1. cubic barium fluoride (110) grown on monoclinic gallium(III) selenide (010): ML-r²SCAN+rVV10 (remark: this method failed a lab check) work of separation W$_{sep}$ 0.63 J/m²